Task: estimate the ML-HSE06+SOC result for Al0.5625Ga0.4375As0.0625Sb0.9375/In0.3125Al0.4375Ga0.25Sb on GaSb(001) (remark: this method failed a lab check).
Answer: VBO (Al₀.₅₆₂₅Ga₀.₄₃₇₅As₀.₀₆₂₅Sb₀.₉₃₇₅ relative to In₀.₃₁₂₅Al₀.₄₃₇₅Ga₀.₂₅Sb) -0.19 eV

Task: estimate the ML-HSE06+SOC result for Al0.3125Ga0.6875As/Al0.0625Ga0.9375As0.75Sb0.25 on InP(001) (remark: this method failed a lab check).
Answer: VBO (Al₀.₃₁₂₅Ga₀.₆₈₇₅As relative to Al₀.₀₆₂₅Ga₀.₉₃₇₅As₀.₇₅Sb₀.₂₅) -0.28 eV

Q: What does ML-HSE06+SOC give for the junction between In₀.₄₃₇₅Ga₀.₅₆₂₅As₀.₃₇₅Sb₀.₆₂₅ and Al₀.₅In₀.₅As grown on GaAs(001) (remark: this method failed a lab check)?
A: The VBO (In₀.₄₃₇₅Ga₀.₅₆₂₅As₀.₃₇₅Sb₀.₆₂₅ relative to In₀.₅Al₀.₅As) is 1.08 eV.

Q: What does ML-HSE06+SOC give for the junction between GaSb₀.₈₁₂₅P₀.₁₈₇₅ and Al₀.₆₈₇₅In₀.₃₁₂₅As grown on GaSb(110) (remark: this method failed a lab check)?
A: The VBO (GaP₀.₁₈₇₅Sb₀.₈₁₂₅ relative to In₀.₃₁₂₅Al₀.₆₈₇₅As) is 0.68 eV.

Q: What does ML-HSE06+SOC give for the junction between Ga₀.₁₈₇₅In₀.₈₁₂₅P and AlSb₀.₈₇₅As₀.₁₂₅ grown on InP(001) (remark: this method failed a lab check)?
A: The VBO (In₀.₈₁₂₅Ga₀.₁₈₇₅P relative to AlAs₀.₁₂₅Sb₀.₈₇₅) is -0.74 eV.

Q: What does ML-HSE06+SOC give for the junction between Mg₀.₀₆₂₅Zn₀.₉₃₇₅S and Ga₀.₆₂₅In₀.₃₇₅P grown on Si₀.₃₇₅Ge₀.₆₂₅(001) (remark: this method failed a lab check)?
A: The VBO (Zn₀.₉₃₇₅Mg₀.₀₆₂₅S relative to In₀.₃₇₅Ga₀.₆₂₅P) is -0.97 eV.

Q: What does ML-HSE06+SOC give for the junction between In₀.₀₆₂₅Al₀.₈₇₅Ga₀.₀₆₂₅As and Mg₀.₆₈₇₅Hg₀.₃₁₂₅S grown on ZnSe(001) (remark: this method failed a lab check)?
A: The VBO (In₀.₀₆₂₅Al₀.₈₇₅Ga₀.₀₆₂₅As relative to Hg₀.₃₁₂₅Mg₀.₆₈₇₅S) is 1.31 eV.

Q: What does ML-HSE06+SOC give for GaAs0.25Sb0.75/In0.875Ga0.125As on ZnTe(001) (remark: this method failed a lab check)?
A: The VBO (GaAs₀.₂₅Sb₀.₇₅ relative to In₀.₈₇₅Ga₀.₁₂₅As) is 0.49 eV.

Task: estimate the ML-HSE06+SOC result for the junction between Zn₀.₆₈₇₅Hg₀.₃₁₂₅Se and In₀.₃₁₂₅Al₀.₆₈₇₅As₀.₃₇₅Sb₀.₆₂₅ grown on InP(001) (remark: this method failed a lab check).
Answer: VBO (Hg₀.₃₁₂₅Zn₀.₆₈₇₅Se relative to In₀.₃₁₂₅Al₀.₆₈₇₅As₀.₃₇₅Sb₀.₆₂₅) -0.94 eV

Q: What does ML-HSE06+SOC give for In0.625Ga0.375As0.5625P0.4375/ZnS0.625Se0.0625Te0.3125 on InP(110) (remark: this method failed a lab check)?
A: The VBO (In₀.₆₂₅Ga₀.₃₇₅As₀.₅₆₂₅P₀.₄₃₇₅ relative to ZnS₀.₆₂₅Se₀.₀₆₂₅Te₀.₃₁₂₅) is 0.27 eV.

Q: What does ML-HSE06+SOC give for the junction between Al₀.₂₅Ga₀.₇₅As₀.₅₆₂₅Sb₀.₄₃₇₅ and InAs grown on InP(001) (remark: this method failed a lab check)?
A: The VBO (Al₀.₂₅Ga₀.₇₅As₀.₅₆₂₅Sb₀.₄₃₇₅ relative to InAs) is 0.11 eV.

Q: What does ML-HSE06+SOC give for the junction between Hg₀.₂₅Zn₀.₄₃₇₅Mg₀.₃₁₂₅S₀.₀₆₂₅Se₀.₅₆₂₅Te₀.₃₇₅ and InP grown on Cd₀.₁₂₅Mg₀.₈₇₅Se(110) (remark: this method failed a lab check)?
A: The VBO (Hg₀.₂₅Zn₀.₄₃₇₅Mg₀.₃₁₂₅S₀.₀₆₂₅Se₀.₅₆₂₅Te₀.₃₇₅ relative to InP) is -0.04 eV.

Task: estimate the ML-HSE06+SOC result for the junction between Al₀.₄₃₇₅In₀.₅₆₂₅As and In₀.₃₇₅Al₀.₃₇₅Ga₀.₂₅As grown on InP(001) (remark: this method failed a lab check).
Answer: VBO (In₀.₅₆₂₅Al₀.₄₃₇₅As relative to In₀.₃₇₅Al₀.₃₇₅Ga₀.₂₅As) -0.07 eV

Task: estimate the ML-HSE06+SOC result for In0.1875Ga0.8125P/AlP on GaAs0.8125P0.1875(001) (remark: this method failed a lab check).
Answer: VBO (In₀.₁₈₇₅Ga₀.₈₁₂₅P relative to AlP) 0.54 eV

Task: estimate the ML-HSE06+SOC result for the junction between Ga₀.₅₆₂₅Al₀.₄₃₇₅As and In₀.₅Al₀.₃₁₂₅Ga₀.₁₈₇₅P grown on GaAs(001) (remark: this method failed a lab check).
Answer: VBO (Al₀.₄₃₇₅Ga₀.₅₆₂₅As relative to In₀.₅Al₀.₃₁₂₅Ga₀.₁₈₇₅P) 0.42 eV

Task: estimate the ML-HSE06+SOC result for the junction between Ga₀.₈₁₂₅In₀.₁₈₇₅Sb and Al₀.₃₇₅In₀.₆₂₅P grown on In₀.₆₂₅Al₀.₃₇₅As(110) (remark: this method failed a lab check).
Answer: VBO (In₀.₁₈₇₅Ga₀.₈₁₂₅Sb relative to In₀.₆₂₅Al₀.₃₇₅P) 1.40 eV